Task: estimate the ML-r2SCAN+rVV10 result for Ho4Te3S4 [C2/m].
Answer: ratio of bulk modulus to shear modulus 2.03

Task: estimate the ML-r2SCAN+rVV10 result for tungsten tetrachloride oxide (WOCl4) [I4].
Answer: ratio of bulk modulus to shear modulus 1.42

Q: What does ML-DFT (r2SCAN) give for Y6Pt2C [P21/c]?
A: The ratio of bulk modulus to shear modulus is 2.95.

Task: estimate the ML-r2SCAN+rVV10 result for Y5AgSe8 [F-43m].
Answer: ratio of bulk modulus to shear modulus 4.25

Task: estimate the ML-DFT (r2SCAN) result for Sr5Cu3 [P-31m].
Answer: ratio of bulk modulus to shear modulus 1.83

Q: What does ML-DFT (r2SCAN) give for Cu2HgGeTe2S2 [C2]?
A: The ratio of bulk modulus to shear modulus is 2.44.

Task: estimate the ML-DFT (r2SCAN) result for Ba3Fe9Co6NiGe6 [C2/m].
Answer: ratio of bulk modulus to shear modulus 2.16

Task: estimate the ML-r2SCAN+rVV10 result for Y6GeAs2Te3 [C2/m].
Answer: ratio of bulk modulus to shear modulus 1.54

Task: estimate the ML-DFT (r2SCAN) result for Cu2ReCl6 [P-1].
Answer: ratio of bulk modulus to shear modulus 1.96

Q: What does ML-DFT (r2SCAN) give for Pr2OS2 [P21/c]?
A: The ratio of bulk modulus to shear modulus is 2.15.

Q: What does ML-DFT (r2SCAN) give for Ta2Al3Pt3 [P63/mmc]?
A: The ratio of bulk modulus to shear modulus is 2.41.

Q: What does ML-r2SCAN+rVV10 give for Sc8B2Sb5Se2 [C2/m]?
A: The ratio of bulk modulus to shear modulus is 1.58.